Machine-learning estimates, not calculations

We ran estimated HSE06 on Y substituting for Hf paired with Zn replacing a Hf atom in hafnon, HfSiO4 and found that its pair binding energy at total charge -3 is -0.55 eV. When a Cl_N substitution next to substitutional Te on the N sublattice in alpha-GaN is calculated with ML-estimated HSE06 (remark: shallow levels aren't counted), the +3/+1 level, VBM-referenced is 2.62 eV. We ran ML-predicted HSE06 on a vacant O site beside Y substituting for Si in α-quartz SiO2 (remark: shallow levels aren't counted) and found that its transition level above valence band (+1/-1) is 4.46 eV. When Cl replacing an O atom next to Re in place of one Mg atom in MgO (space group Fm-3m) is calculated with ML-estimated HSE06 (remark: shallow levels aren't counted), the (+2/+1) level measured from the valence band maximum is 4.15 eV. We ran surrogate HSE06 on B substituting for C immediately neighbouring F at an interstitial site in 3C-SiC (remark: shallow levels aren't counted) and found that its transition level above valence band (+1/0) is 0.83 eV. When substitutional Na on the Al site immediately neighbouring substitutional Zn on the Al site in α-Al2O3 is calculated with ML-estimated HSE06 (remark: shallow levels aren't counted), the thermodynamic +2/+1 level above the valence band is 0.31 eV. We ran ML-predicted HSE06 on the Au interstitial [+1] in HfO2 (space group Pca21) (polar orthorhombic) and found that its migration barrier is 1.23 eV. When W substituting for In paired with one W atom in place of a host In atom at nearest-neighbour distance in bixbyite In2O3 is calculated with surrogate HSE06, the pair binding energy at total charge +5 is -1.73 eV. When Cl on N's site next to a vacancy of Al in wurtzite AlN (space group P63mc) is calculated with ML-predicted HSE06 (remark: shallow levels aren't counted), the energy of the +2/+1 transition above the valence band top is 0.84 eV. When the nearest-neighbour configuration of substitutional Ge on the Zr site and a vacancy on the O sublattice in HfZrO4 (space group Pc) (an ordered alloy) is calculated with surrogate HSE06 (remark: shallow levels aren't counted), the transition level above valence band (0/-1) is 4.41 eV. When the nearest-neighbour configuration of Si on the Ga sublattice and P on the Zn sublattice in crystalline InGaZnO4, with Ga and Zn ordered in rows is calculated with estimated HSE06, the energy released by the reaction P_Zn(+3) + Si_Ga(+1) → P_Zn–Si_Ga(+4) is -0.71 eV. When the P-on-B substitution paired with Li at an interstitial site at nearest-neighbour distance in bulk hexagonal BN is calculated with surrogate HSE06, the binding energy (positive if they attract) (P_B(0) + Li_i(+1) → P_B–Li_i(+1)) is 1.12 eV.